1. C4H4BaO6 (P21/c), at 300 K: ML-r2SCAN+rVV10 isotopically pure lattice thermal conductivity 1.6 W/(m K)
2. Ca<sub>3</sub>Mg<sub>5</sub>SnSeS<sub>8</sub> (C2): ML-DFT-r2SCAN mean lattice thermal conductivity with one isotope of each element at 300 K by the Boltzmann equation in r2SCAN 2.2 W/(m K)
3. Rb2Zn3S4 (P2/c): ML-r2SCAN+rVV10 mean lattice thermal conductivity with one isotope of each element at 300 K by the Boltzmann equation in r2SCAN 1.1 W/(m K)
4. TlYS<sub>2</sub> (R-3m), 300 K: ML-r2SCAN+rVV10 isotopically pure lattice thermal conductivity 2.1 W/(m K)
5. Sb4At2Au3N6 (P43212): ML-DFT-r2SCAN mean lattice thermal conductivity with one isotope of each element at 300 K by the Boltzmann equation in r2SCAN 0.9 W/(m K)
6. Mg5Se4O (Cmc21), temperature: 300: ML-DFT-r2SCAN mean lattice thermal conductivity with one isotope of each element at 300 K by the Boltzmann equation in r2SCAN 6 W/(m K)
7. RuIn<sub>3</sub> (P4<sub>2</sub>/mnm), 300 K: ML-DFT-r2SCAN isotopically pure lattice thermal conductivity 4 W/(m K)
8. Cd<sub>2</sub>PI (P6<sub>3</sub>/mmc), temperature: 300: ML-DFT-r2SCAN mean lattice thermal conductivity with one isotope of each element at 300 K by the Boltzmann equation in r2SCAN 0.9 W/(m K)
9. LiAlP2S6 (C2/c), at 300 K: ML-r2SCAN+rVV10 isotopically pure lattice thermal conductivity 4 W/(m K)
10. Ra<sub>3</sub>Al<sub>2</sub>MoO<sub>9</sub> (P6<sub>3</sub>/mmc), 300 K: ML-r2SCAN+U isotopically pure lattice thermal conductivity 5 W/(m K)
11. RbNa<sub>3</sub>MoO<sub>5</sub> (P2<sub>1</sub>/c), temperature: 300: ML-DFT-r2SCAN mean lattice thermal conductivity with one isotope of each element at 300 K by the Boltzmann equation in r2SCAN 1.3 W/(m K)
12. Mg3CdSnAu2Se3S4 (C2/m), at 300 K: ML-DFT-r2SCAN isotopically pure lattice thermal conductivity 2.0 W/(m K)
13. MgZn<sub>4</sub>S<sub>5</sub> (P3m1): ML-DFT-r2SCAN mean lattice thermal conductivity with one isotope of each element at 300 K by the Boltzmann equation in r2SCAN 20 W/(m K)
14. BaSrAg<sub>2</sub>As<sub>2</sub> (P3), 300 K: ML-r2SCAN+rVV10 isotopically pure lattice thermal conductivity 1.8 W/(m K)
15. Cs6GaAs3 (P21/m), at 300 K: ML-r2SCAN+rVV10 isotopically pure lattice thermal conductivity 0.4 W/(m K)
16. La<sub>2</sub>O<sub>2</sub>(CN<sub>2</sub>) (P-3m1), 300 K: ML-DFT-r2SCAN isotopically pure lattice thermal conductivity 7 W/(m K)
17. AlGeSe (Pnnm), 300 K: ML-DFT-r2SCAN isotopically pure lattice thermal conductivity 18 W/(m K)
18. Sm<sub>3</sub>TmO<sub>6</sub> (P4bm), 300 K: ML-DFT-r2SCAN isotopically pure lattice thermal conductivity 7 W/(m K)
19. Rb<sub>2</sub>Sn<sub>2</sub>Te<sub>3</sub> (P2<sub>1</sub>/c), 300 K: ML-r2SCAN+rVV10 isotopically pure lattice thermal conductivity 0.30 W/(m K)
20. Na2ZrS3 (C2/m): ML-DFT-r2SCAN mean lattice thermal conductivity with one isotope of each element at 300 K by the Boltzmann equation in r2SCAN 2.2 W/(m K)
21. Na<sub>8</sub>Ni<sub>3</sub>H<sub>12</sub>Br<sub>2</sub> (Pm-3m), temperature: 300: ML-DFT-r2SCAN mean lattice thermal conductivity with one isotope of each element at 300 K by the Boltzmann equation in r2SCAN 2.3 W/(m K)
22. CsInVCl6 (P312), at 300 K: ML-r2SCAN+U isotopically pure lattice thermal conductivity 0.9 W/(m K)
23. Na2Ni3F8 (C2/m), at 300 K: ML-r2SCAN+U isotopically pure lattice thermal conductivity 5 W/(m K)
24. Ga<sub>3</sub>Ag<sub>3</sub>Te<sub>3</sub>Se<sub>2</sub>S (I2<sub>1</sub>2<sub>1</sub>2<sub>1</sub>), 300 K: ML-r2SCAN+rVV10 isotopically pure lattice thermal conductivity 0.5 W/(m K)